To the reader: each result here is what a machine-learned model estimates the named functional would give, not a calculation or measurement. Some random noise has been added.

With exchange and correlation described by surrogate HSE06, the binding energy of the complex (energy cost of separating the pair) for neutral pair from neutral constituents for Fe_i-P_O in α-SnO is about 1.3 eV.
For strontium on the silicon site next to lithium on the silicon site in alpha-quartz silicon(IV) oxide, the binding energy (positive if they attract) (between neutral defects) at the surrogate HSE06 level of theory is 4.20 eV.
[surrogate HSE06] The defect-pair binding energy (all species neutral, positive for attraction) for the O adatom next to an adsorbed Mn atom in monolayer WS2 is 3.7 eV.
The short answer is that the surrogate HSE06 association energy (isolated defects minus complex) for neutral pair from neutral constituents for a pair made of an interstitial Mo atom and a Sb-on-Be substitution in wurtzite beryllium oxide is 0.0 eV.
